These calculated values have been blurred a little, so none is exact

1. Al2O3 (space group R-3c), interstitially diffusing Sn in charge state +4, corundum: approximate r2SCAN (remark: 1 of the search's elastic bands or relaxations gave no result, which could hide a lower path; In r2SCAN a form with the displaced host atom further from the guest, or the host further rearranged, lies up to 0.4 eV below the lowest compact form) migration barrier (in all three dimensions) 3.99 eV
2. polar orthorhombic HfO2, Sc on Hf's site next to Y on Hf's site: approximate HSE06 stabilization energy of the pair in Sc_Hf(-1) + Y_Hf(-1) → Sc_Hf–Y_Hf(-2) 0.15 eV